Note: every value here is a machine-learned estimate of the named method's result; none was calculated or measured. Some random noise has been added.

For the complex formed when the Al interstitial joins a vacancy with one Bi on neighbouring lattice sites in diamond cubic Si, we find the ML-predicted HSE06 attachment energy (one extra neutral interstitial joining a neutral cluster, positive if bound) to be 5.2 eV.
System: substitutional C at the buried interface of Ta$_{0.6}$Si$_{0.4}$O$_{2.3}$-covered Si(100) (remark: an idealized interface; a learned potential made the glass); functional: ML-predicted r2SCAN; minimum segregation energy (interface minus semiconductor interior, at the most favourable site): -0.8 eV.
The entry for a single H interstitial sitting between the Ta$_{2}$AlC (MAX phase) film and the Si(100) surface (remark: an idealized interface) records the ML-predicted r2SCAN interface segregation energy (referenced to the dopant inside the semiconductor, negative if the best interface site attracts it) as -1.3 eV.
For the TeV complex in diamond cubic Si (Fd-3m) after capturing an extra H atom between lattice sites, the interstitial detachment energy (cost of moving the added interstitial far from the cluster, all species neutral) expected from ML-predicted HSE06 is 2.4 eV.
ML-predicted HSE06 binding energy E$_b$ (neutral pair from neutral constituents, energy cost of separating the pair) for Mg on Si's site next to interstitial Ni in diamond cubic Si (Fd-3m): about 1.4 eV.
